# Predictions of a model fitted to DFT for real and hypothetical materials (not simulated directly)

Compound  Symmetry  Functional  Shear modulus [GPa]
Sc2MgCu3  P-3m1  ML-r2SCAN meta-GGA  40
Ni5Rh2Zn  Fmmm  ML-r2SCAN meta-GGA  87
Cs3HTe2  P21/c  ML-r²SCAN+rVV10  4.8
Sc6Ni5OsRu  P4/mmm  ML-r2SCAN meta-GGA  59
PbNi6Mn2Te3O18  P3221  ML-r²SCAN+U  60
CaAlMn  P63/mmc  ML-r2SCAN meta-GGA  34
Ti4MoGeC2  Pm  ML-r2SCAN meta-GGA  105
ThAl3InPd4  Amm2  ML-r²SCAN+rVV10  53